Output of a DFT surrogate for materials that may not exist (not simulated directly).

[ML-r2SCAN+rVV10] non-crystalline La2O3-Nb2O5-TiO2 (33.3 mol% TiO2 and 26.7 mol% Nb2O5, balance La2O3) (remark: a learned potential made the glass): Young's modulus of elasticity = 84 GPa
[ML-r2SCAN+rVV10] amorphous In40Hf23As21Zn16 oxide (remark: a learned potential made the glass): Young's modulus of elasticity = 103 GPa